compound  functional  remark  effective metal work function [eV]
Hf3Sc on an a-HfSiO4 substrate  ML-r2SCAN  a learned potential made the glass; this method failed a lab check  3.80
largely disordered LuNi on an a-ZrO2 substrate  ML-r2SCAN  a learned potential made the glass; this method failed a lab check  3.52
crystalline AlV on amorphous Al2O3  ML-r2SCAN  a learned potential made the glass; this method failed a lab check  3.78
crystalline TaZr on an a-Al2O3 substrate  ML-r2SCAN  a learned potential made the glass; this method failed a lab check  3.72
Mg3Os on amorphous ZrO2  ML-r2SCAN  a learned potential made the glass; this method failed a lab check  3.51
CuPt on an a-ZrO2 substrate  ML-r2SCAN  a learned potential made the glass; this method failed a lab check  4.75
crystalline Ta3WN4 on an a-Al2O3 substrate  ML-r2SCAN  a learned potential made the glass; this method failed a lab check  5.01
Pt3Fe on an a-HfSiO4 substrate  ML-r2SCAN  a learned potential made the glass; this method failed a lab check  5.26
Zr3Au on an a-ZrO2 substrate  ML-r2SCAN  a learned potential made the glass; this method failed a lab check  3.72
crystalline HfMoN2 on an a-Al2O3 substrate, with 4.5 interfacial O atoms per nm²  ML-r2SCAN  a learned potential made the glass; this method failed a lab check  4.99
crystalline W3Mo on an a-ZrO2 substrate  ML-r2SCAN  a learned potential made the glass; this method failed a lab check  3.99
crystalline W3Ta on amorphous HfO2  ML-r2SCAN  a learned potential made the glass; this method failed a lab check  3.87
Mg3Si on amorphous Al2O3 with 4.5 O/nm² between them  ML-r2SCAN  a learned potential made the glass; this method failed a lab check  3.32
Re3Be on an a-ZrO2 substrate  ML-r2SCAN  a learned potential made the glass; this method failed a lab check  4.12
Ni3Zr on amorphous ZrO2  ML-r2SCAN  a learned potential made the glass; this method failed a lab check  4.00
crystalline Sr3Rh on an a-SiO2 substrate  ML-r2SCAN  a learned potential made the glass; this method failed a lab check  2.83
Ca3Ta on amorphous Al2O3  ML-r2SCAN  a learned potential made the glass; this method failed a lab check  3.28
largely disordered Al3Ta on an a-HfO2 substrate  ML-r2SCAN  a learned potential made the glass; this method failed a lab check  3.60
Mn3Ti on amorphous Al2O3  ML-r2SCAN  a learned potential made the glass; this method failed a lab check  3.89
Mg3Hf on amorphous SiO2  ML-r2SCAN  a learned potential made the glass; this method failed a lab check  3.31
CdSb on an a-HfO2 substrate  ML-r2SCAN  a learned potential made the glass; this method failed a lab check  4.15
Pt3Lu on amorphous SiO2  ML-r2SCAN  a learned potential made the glass; this method failed a lab check  4.43
crystalline V3W on an a-Al2O3 substrate, with 2 interfacial O atoms per nm²  ML-r2SCAN  a learned potential made the glass; this method failed a lab check  4.02
crystalline V3HfCr4 on amorphous HfO2  ML-r2SCAN  a learned potential made the glass; this method failed a lab check  3.70